ML estimates for materials that may not exist:

* Ca2Ga2O22Sb6Ti (space group No. 14): ML-HSE06 hybrid DFT predicted energy band gap 3.65 eV
* BeCl2 (space group I-42d): ML-HSE06 hybrid DFT predicted energy band gap 7.62 eV